Neither calculated nor measured, every value below is a machine-learned model's estimate of what the named method would find. Some random noise has been added.

What does ML-HSE06 give for the pair binding energy for neutral pair from neutral constituents (energy cost of separating the pair) of the Ru–vacancy complex (Ru_{Si}–Vac_{Si}) in hafnon (hafnium silicate)? about 1.0 eV.
With exchange and correlation described by ML-HSE06, the binding energy (positive if they attract) (between neutral defects) for a pair made of a P vacancy and a Ca atom occupying an In lattice site (V_P–Ca_In) in ZB InP is 2.31 eV.
For a vacancy of Si next to Sb on Si's site in Si2N2O (Cmc21), the ML-HSE06 E$_b$ (positive if bound) for neutral pair from neutral constituents is about 5.3 eV.
The ML-HSE06 result for the binding energy of the complex (positive if bound) for neutral defects of the Bi_O–P_O complex in tetragonal strontium titanium trioxide (I4/mcm, tetragonal) is about 2.10 eV.
We consider a pair made of O-site As and a Mn interstitial in θ-Al₂O₃ (No. 12), for which the ML-HSE06 binding energy of the complex (neutral defects, energy released on pairing) is 4.49 eV.
When a vacancy of Zn next to Br on O's site in InGaZnO4 (P2/m, an ordered alloy) is treated with ML-HSE06, the binding energy for neutral pair from neutral constituents (positive if bound) is about 3.9 eV.
With ML-HSE06, the binding energy (neutral pair from neutral constituents, positive if bound) for a beryllium–tantalum defect pair (Be_Ge–Ta_i) in α-quartz germania is 6.6 eV.
Based on ML-HSE06, the binding energy (positive if they attract) (between neutral defects) for interstitial Hf next to interstitial Ta in zinc-blende InP (F-43m) is estimated at 0.88 eV.
In ML-HSE06, the binding energy for neutral defects (> 0 is attractive) associated with a complex of molybdenum at the aluminum position and silicon at the aluminum position in corundum (Al2O3) is 0.8 eV.
If you need the binding energy of the complex for neutral defects (> 0 is attractive) for a niobium–zirconium defect pair (Nb_i–Zr_i) in Si2N2O (Cmc2_1), ML-HSE06 gives 1.6 eV.
In the ML-HSE06 description of the Si–Zn complex (Si_O–Zn_Sc) in cubic Sc2O3, the binding energy of the complex (neutral defects, positive if bound) is 1.87 eV.
The binding energy E$_b$ (positive = bound) for neutral pair from neutral constituents obtained with ML-HSE06 for substitutional Hf on the La site adjacent to a Co interstitial defect in rhombohedral LaAlO$_3$ (R-3c) is about 1.89 eV.
Applied to the centre in 1L WSe2 resulting from the capture of one Cu atom adsorbed on the sheet by a vacancy left by a missing W atom, ML-HSE06 gives the pair binding energy (neutral charge states, negative if unbound) as 3.20 eV.
For the Bi_Te–Si_Te complex in zincblende cadmium(II) telluride, the ML-HSE06 binding energy of the complex (isolated defects minus complex) for neutral defects is 0.3 eV.
System: a Cu–Be defect pair (Cu(i)–Be(La)) in hexagonal lanthanum oxide (#164); functional: ML-HSE06; E_bind for neutral defects (energy released on pairing): 5.4 eV.
